Estimates, from a fitted model

# ML-estimated band gap [electron volts]
Hg0.2Cu0.8I2: 1.44
InHg4N1.9Cl4.1: 2.26
Bi1 Er1 Mo2 O9 (Pnma): 2.84
As1 Cd1 Li1: 0.60
O6RbWZr: 3.61
Ba2 Mg1 O6 S1: 5.71
Na1 Se3 (I4/mcm): 1.70
KTlS2: 2.26
Co1 Nb2 O9 Pb3: 2.26
Ca4.95Sr0.05VN5 (Pbcm): 2.23
B2 Cu1 N4: 2.22
O6 P1 Pb1 Rb1 Si1: 4.38
KEuP0.98As0.02S4: 2.26
Al0.82In0.18Sb0.444As0.556 (F-43m): 1.56
K0.2Na1.8ZnO2: 3.30
Li6 O7 Pt2: 2.30
Cd1.96Mn0.04SeTe: 1.52
O11 P4 Pd1 (P-1): 2.69
Cs1 In1 O6 Sn2: 3.26
F2 O1 V3: 1.33
N9 Pr1 S6 (Cmcm): 3.14
Ba1 O1 Sm1 Te1 (P4/nmm): 2.00
TmP0.79V0.21O4: 3.84
NbAg0.2Cl0.8Se2O7: 2.82